| compound | space group | theory | remark | estimated E_g [eV] |
|---|---|---|---|---|
| Ac5As8 | Fdd2 | ML-HSE06 hybrid DFT | - | 0.0 |
| Ag2CaZn | Pnma | ML-HSE06 hybrid DFT | - | 0.0 |
| OSi10Sr10 | Immm | ML-HSE06 hybrid DFT | - | 0.0 |
| NiS3Tm | P21/c | ML-HSE06 hybrid DFT | 4f levels left out | 1.0 |
| Ca4V6Te11Se4 | C2/m | ML-HSE06+D3 | - | 0.0 |
| Be4Mg6O20Pt5 | P-1 | ML-HSE06 hybrid DFT | - | 3.5 |
| Al3B3InLuO14Sr2 | P-1 | ML-HSE06 hybrid DFT | - | 5.9 |
| Cr2O7Rb2 | C2/c | ML-HSE06 hybrid DFT | - | 4.3 |
| Ga2Mn3Pd2Si3 | Pmmm | ML-HSE06 hybrid DFT | - | 0.0 |
| Ag2Pd9Sc | P4/mmm | ML-HSE06 hybrid DFT | - | 0.0 |
| ClMn2O4P | Pna21 | ML-HSE06 hybrid DFT | - | 5.1 |
| Cs2Rb5O2Cl3 | I4/mmm | ML-HSE06 hybrid DFT | - | 2.0 |
| BiLuO12S3 | P-1 | ML-HSE06 hybrid DFT | - | 6.2 |
| LaPaTe4 | R-3m | ML-DD-r2SCANH with spin-orbit coupling | - | 1.0 |
| BaYMnS4 | Cmcm | ML-HSE06 hybrid DFT | - | 0.0 |
| O5TiY2 | Pmmm | ML-PBE0 | - | 5.6 |